Formula; Functional; Remark; n-type Schottky barrier height [eV]
Sn(100)/single-layer Bi2Te3 junction; ML-r²SCAN+rVV10 with HSE06 band edges; this method failed a lab check; -0.65
ZrSiS/single-layer HfS2 junction; ML-r²SCAN+rVV10 with HSE06 band edges; this method failed a lab check; 0.27